Approximate values: calculated results with some random noise added.

Based on approximate PBE0, the pair binding energy (> 0 is attractive) for C_O× + C_Si× → (C_O–C_Si)× for the carbon-carbon pair (C_Si–C_O) in α-quartz SiO₂ is estimated at about 2.6 eV.
In the case of the oxygen-aluminum pair (O_N–Al_Ga) in wurtzite GaN (P6₃mc), the pair binding energy (> 0 is attractive) for neutral pair from neutral constituents from approximate hybrid DFT (HSE06) is 0.26 eV.
Estimated W_sep for F-43m ZnS(100) on Pnma Sb2Se3(100) (approximate r²SCAN+rVV10): about 0.4 J/m².
Modelling C on Si's site next to interstitial Na in diamond cubic Si (Fd-3m) (remark: the host may rearrange around C_Si–Na_i(-1)) with approximate hybrid DFT (HSE06), one finds that the pair binding energy (> 0 is attractive) for Fermi level at the conduction band minimum is 0.2 eV.
Within the approximate hybrid DFT (HSE06) approximation, the (0/1-) acceptor level below the conduction band for Li on Al's site next to Mg on Al's site in wurtzite AlN (P63mc) takes the value about 4.9 eV.
Approximate DFT (r2SCAN) puts the pair binding energy (> 0 is attractive) for Al_Hf′ + F_O× → (Al_Hf–F_O)′ for the fluorine-aluminum pair (F_O–Al_Hf) in ordered Hf₀.₅Zr₀.₅O₂ (Pc, ordered arrangement of the alloy atoms) at about 0.31 eV.
Turning to a KHoS₂(101̄4) (R3̄m)/SrMg₂As₂(0001) (P3̄m1) stack (remark: 4f levels left out), the approximate r²SCAN+rVV10 with HSE06 band edges VBM of KHoS₂ relative to SrMg₂As₂ amounts to -1.8 eV.
Within approximate hybrid DFT (HSE06), the 2D migration barrier in the (0 0 1) plane for carbon diffusing interstitially in hexagonal BN (q = -2) comes to about 1.3 eV.
